ML-r2SCAN + SOC gives B14H15N5S [P-1] a k-linear spin-splitting coefficient of the valence band of 0.0000 eV Å.

ML-r2SCAN meta-GGA gives Mg5NiRh3Sr2Zr3 [R-3m, no. 166] a universal elastic anisotropy index of 0.92.

ML-r2SCAN meta-GGA predicts that NdPdSb2(001) [P4/nmm, no. 129] has an isotropic part of the surface stress tensor (positive for tension) of 0.37 N/m.

ML-r2SCAN+U and HSE06 predicts that F6NaNiSr [C2, no. 5] has a below-bandgap Fresnel reflectance of 0.0375.

ML-r2SCAN meta-GGA predicts that Ca2Mg3Zr [Cmmm, no. 65] has a net magnetization of 0.001 Bohr magnetons per atom.

ML-r2SCAN meta-GGA gives Ca8In [C2/m, no. 12] a largest intraband plasma frequency of 2.83 eV.

ML-r2SCAN meta-GGA gives V_{As}[0] in As2Cr2Mg3O5Sc2 [I4/mmm, no. 139] (at the As-rich extreme) a formation energy without structural relaxation of 2.58 eV.

ML-HSE06 hybrid DFT predicts that O13Sb2Sr4Ti2 [P1, no. 1] has a predicted minimum direct band gap of 4.19 eV.